Approximate values: calculated results with some random noise added.

With the approximate r2SCAN (Ansatz, on a learned potential's structure, mesh ang: 45) functional, the segregation energy per defect for the second variant of the (10-12) grain boundary in ruthenium with carbon both occupying interstice 3 and substituting for the loosely packed host atom works out to about -0.27 eV.
In approximate HSE06, the metastable transition level below conduction band (+1/0) associated with the O_i–O_i complex in A-type La2O3 is about 4.88 eV.
Question: For a PtTeSe/HfS2 van der Waals heterostructure, what is the electron barrier from the lower sheet into the upper in approximate r2SCAN+rVV10 with HSE06 band edges? Answer: about 0.66 eV.
Entry for migration of the Ru_Nb–V_Nb pair in Nb: approximate r2SCAN vacancy formation energy = 2.53 eV.
Approximate r2SCAN+rVV10 work of separation for a film of HfSe3(001) on AlP(110): 0.1 J/m².
For BaB2Se6(001) with a NiSi2(110) overlayer (remark: this method failed a lab check: a barrier's change between two metals on one substrate), approximate r2SCAN+rVV10 with HSE06 band edges gives the hole barrier as 1.5 eV.
For the Cu_Zn–Al_Zn complex in ZnO, approximate HSE06 gives the binding energy (positive if they attract) (between neutral defects) as about 0.52 eV.
What does approximate HSE06 give for the binding energy (positive if they attract) (between neutral defects) of the Zn_Sn–Sb_Sn complex in rutile SnO2 (P4_2/mnm)? 2.7 eV.
The value we adopt for the approximate r2SCAN shift of the band offsets (Si0.5Ge0.5 less Si) of C in place of Ge or Si at the interface of Si0.5Ge0.5 on Si(001) (0.84×10¹⁴ per cm²) (remark: the alloy is an ordered stand-in) is -0.01 eV.
The approximate r2SCAN+rVV10 with HSE06 band edges result for the valence offset (film less substrate) of Pna21 BeSiN2(100) on P21 Te2O5(10-1) is 0.87 eV.
Approximate HSE06 + spin-orbit coupling puts the shift of the electron barrier for sample 2 of the contact of amorphous Ni0.50(Si,Ge)0.50 on Si0.5Ge0.5 with Ge replaced by Sn at plane 2, site 4 (2 Ge and 2 Si neighbours) at 0.05 eV.
For a crystalline HfZr gate electrode on a-Al2O3, interfacial oxygen 7 nm⁻² (remark: a learned potential made the glass), we find the approximate r2SCAN unrelaxed work of separation to be 2.36 J/m².
For a MgPSe3/SnS van der Waals heterostructure, the approximate r2SCAN+rVV10 with HSE06 band edges electron barrier from the lower sheet into the upper is -0.98 eV.
Using approximate HSE06, we find that the transition level above valence band (-1/-2) for the V_In–Sn_In complex in monoclinic InGaZnO4 (P2/m, long-range-ordered alloy) is about 1.86 eV.
Approximate r2SCAN | interstitial Cu (Cu_i) diffusion in polar orthorhombic HfO2 (singly positive) | upper bound on the migration barrier (in all three dimensions) | 3.30 eV
Result for the Sn_Si–S_O complex in α-quartz SiO2, approximate r2SCAN level, binding energy (positive if they attract) (S_O(+1) + Sn_Si(0) → S_O–Sn_Si(+1)): 0.64 eV.
Q: What is the approximate HSE06 transition level below conduction band (-1/-3) for the Mg_Al–Ga_Al complex in α-Al2O3 (R-3c) (remark: some electrons of Ga_Al–Mg_Al(-3) may be the host's own)? A: 0.20 eV.
